The following values are all machine-learning estimates of the named functional's results, rather than calculations or measurements. Some random noise has been added.

If ML-estimated r2SCAN+rVV10 is used for the Ag(111)/SiO₂(111) (α-cristobalite structure) stack with 14.3 atoms/nm² of titanium between the layers (remark: this method failed a lab check: a work of adhesion's change between two substrates), the resulting work of adhesion (energy per area to part the interface into relaxed surfaces, leaving the impurity where the energy is lower) is 2.8 J/m2.
Estimated interfacial segregation energy for a substitutional indium atom located at the SiGe(001)/Pd₂Ge boundary (remark: an idealized interface) (ML-estimated r2SCAN): -1.30 eV.
If ML-estimated HSE06 is used for a vacancy of Si next to interstitial Fe in beta-Si3N4 (P63/m), the resulting binding energy (positive if they attract) (between neutral defects) is about 9.22 eV.
The value we adopt for the ML-estimated HSE06 complex binding energy for neutral defects (> 0 is attractive) of a vacancy–Sc defect pair (Va_O–Sc_i) in alpha-Al2O3 (R-3c) is 3.3 eV.
Evaluating the energy of segregation (dopant at the optimal interface site minus dopant in the semiconductor) for boron at a site normally held by Ge at the Ge(110) face beneath a layer of Mo (remark: an idealized interface) with ML-estimated r2SCAN gives about -1.86 eV.
Here the segregation energy (final minus initial energy as the dopant leaves the semiconductor interior for the best interface site) for an interstitial zirconium atom at the boundary between Si(001) and a film of Sn (white tin) (remark: an idealized interface) is given by ML-estimated r2SCAN as about -2.07 eV.
